Every entry in this file is a machine-learned estimate of what the listed functional would return, not a calculated or measured result. Some random noise has been added.

Estimated defect-pair binding energy (all species neutral, positive for attraction) for the 1NN complex of Mg occupying one Si site with a single F interstitial in SiGe (estimated HSE06): about 1.2 eV.
In the case of a defect pair in Si with La at a site normally held by Si next to an extra Co atom between lattice sites, the binding energy (cost of moving the two defects far apart, all species neutral) from estimated HSE06 is 2.3 eV.
[estimated HSE06] The complex binding energy (sum of the two neutral formation energies minus that of the neutral pair) for Ag substituting for Ge immediately neighbouring one Br atom in place of a host Ge atom in SiGe is 1.77 eV.
Going by estimated HSE06, the pair binding strength (energy by which the neutral pair lies below its separate neutral constituents) for Mg occupying one Si site next to the Fe_i defect in silicon should be 2.2 eV.
The estimated HSE06 overall cluster binding energy (all species neutral, positive when more stable than the fully separated parts) for a cluster of one Ga and three Al substituted next to a vacancy in germanium is 2.0 eV.
For a vacancy whose nearest neighbours include two Sn and one Se in Si (Fd-3m) (remark: all defects neutral), estimated HSE06 gives the overall binding energy as 4.3 eV.
The binding energy (drop in energy from two distant neutral defects to one neutral pair) for substitutional Ag in the first coordination shell of an extra Nb atom between lattice sites in germanium, according to estimated HSE06, is 1.9 eV.
If estimated HSE06 is used for a single C atom replacing Si in the first coordination shell of a substitutional S atom in silicon, the resulting binding energy (cost of moving the two defects far apart, all species neutral) is 1.1 eV.
Estimated HSE06 | the Au_i defect and the vanadium-on-Ge substitution side by side in germanium (remark: all defects neutral) | binding energy | 2.14 eV
We consider the Ag interstitial added to a single TeV defect in Si (Fd-3m), for which the estimated HSE06 trap binding energy (last interstitial only, all species neutral, positive if trapped) is 4.1 eV.
When the Pd_Ge substitutional defect adjacent to the Br-on-Ge substitution in SiGe (F-43m) (remark: all defects neutral) is treated with estimated HSE06, the defect-pair binding energy is about 1.3 eV.
Applied to substitutional Ru and a substitutional Cu atom side by side in Ge (Fd-3m), estimated HSE06 gives the binding energy (energy released when two neutral defects form a neutral pair) as 0.23 eV.
Within the estimated HSE06 approximation, the defect-pair binding energy for a complex of substitutional Pd on the Ge site and substitutional W at nearest-neighbour separation in Ge (remark: all defects neutral) takes the value about 0.87 eV.
For the neutral-state binding energy of the nearest-neighbour configuration of Na on the Ge sublattice and the Fe_Ge substitutional defect in Ge, estimated HSE06 yields about 1.6 eV.
